ML estimates for real and hypothetical materials (not first-principles results):

- Au26Ru3Ta7Zr14 (space group R-3m, #166): ML-DFT (r2SCAN) incompressibility 169 GPa
- Sn4Th5 (space group P63/mcm, #193): ML-DFT (r2SCAN) incompressibility 80 GPa
- Ta7Mo5Os4 (space group P-43m): ML-DFT (r2SCAN) incompressibility 280 GPa
- Ir5Pt2 (space group I41/a): ML-DFT (r2SCAN) incompressibility 341 GPa
- BiSc4SbSe2 (space group P2/m, #10): ML-DFT (r2SCAN) incompressibility 75 GPa
- PdZnEr (space group P63mc, #186): ML-DFT (r2SCAN) incompressibility 98 GPa
- Ni10Co2Zn7Ba (space group P-1, #2): ML-DFT (r2SCAN) incompressibility 123 GPa
- Cr10V6Li5As5P4O40 (space group P-1, #2): ML-r2SCAN+U incompressibility 98 GPa
- Zn6Ca3BaO10 (space group Pmc21, #26): ML-DFT (PBEsol) incompressibility 116 GPa
- InPtPd2 (space group P4/mmm, #123): ML-r2SCAN+rVV10 incompressibility 186 GPa
- MnMgSc2 (space group P4/mmm, #123): ML-DFT (r2SCAN) incompressibility 51.4 GPa
- La2ZnAs4 (space group P-4m2): ML-DFT (PBEsol) incompressibility 74 GPa
- AgCe2S4 (space group Fdd2, #43): ML-DFT (PBEsol) incompressibility 69 GPa
- Sn2BaLa3 (space group Ibam, #72): ML-DFT (r2SCAN) incompressibility 35.3 GPa
- C28H28CoN2O8 (space group P-1, #2): ML-r2SCAN+rVV10 incompressibility 18.2 GPa
- Zn11As4Te5 (space group Cmme): ML-r2SCAN+rVV10 incompressibility 57 GPa